tetragonal ZnRh4MgO2 (P4/mmm) by ML-r²SCAN => R at λ = 450 nm 51 %
triclinic Ti9H9ClN2O2 (P-1) by ML-HSE06 => estimated SOC-corrected band gap 0.1 eV